Estimated by a model fitted to DFT

With estimated HSE, we obtain for the As_N–Y_Ga complex in wurtzite GaN a binding energy (positive if they attract) (As_N(+1) + Y_Ga(0) + 3 h⁺ → As_N–Y_Ga(+4)) of 0.01 eV. Calculations on the Be_Zn–Lu_Zn complex in B4 ZnO with surrogate HSE yield a binding energy (positive if they attract) (between neutral defects) of 0.17 eV. Calculations on Na on Zr's site next to Ti on Zr's site in monoclinic ZrO2 (P21/c) with ML-predicted HSE yield a binding energy (positive if they attract) (Na_Zr(-3) + Ti_Zr(0) → Na_Zr–Ti_Zr(-3)) of 0.44 eV. With surrogate HSE, we obtain for the P_O–Zr_Hf complex in o-HfO2 (Pca21, No. 29) a binding energy (positive if they attract) (P_O(+7) + Zr_Hf(0) → P_O–Zr_Hf(+7)) of 0.1 eV. Calculations on Ga on Ti's site next to interstitial Be in rutile TiO2 (P42/mnm) with surrogate HSE yield a binding energy (positive if they attract) (between neutral defects) of 3.32 eV. With estimated HSE, we obtain for the F_As–F_i complex in zinc-blende GaAs a binding energy (positive if they attract) (F_As(+2) + F_i(-1) → F_As–F_i(+1)) of 2.09 eV. With ML-HSE, we obtain for the As_O–Ge_In complex in bixbyite In2O3 (Ia-3, No. 206) a binding energy (positive if they attract) (As_O(-1) + Ge_In(+1) → As_O–Ge_In(0)) of 1.12 eV. With ML-HSE, we obtain for C on Si's site next to Ca on Si's site in β-Si3N4 (P63/m) a binding energy (positive if they attract) (C_Si(-2) + Ca_Si(-2) → C_Si–Ca_Si(-4)) of -0.58 eV. With ML-predicted HSE, we obtain for the Ga_Si–Te_O complex in alpha-quartz SiO2 (P3221, No. 154) a binding energy (positive if they attract) (Ga_Si(0) + Te_O(+1) → Ga_Si–Te_O(+1)) of 3.57 eV. Calculations on the Mn_Al–O_N complex in wurtzite AlN with surrogate HSE yield a binding energy (positive if they attract) (Fermi level at the valence band's top) of -1.17 eV. Calculations on the C_i–Cr_i complex in rutile GeO2 (P42/mnm, No. 136) with ML-estimated HSE yield a binding energy (positive if they attract) (C_i(+2) + Cr_i(+2) → C_i–Cr_i(+4)) of -0.54 eV. With surrogate HSE, we obtain for the In_Ge–Fe_i complex in zinc-blende SiGe (long-range-ordered alloy) a binding energy (positive if they attract) (In_Ge(-1) + Fe_i(+1) → In_Ge–Fe_i(0)) of 0.51 eV.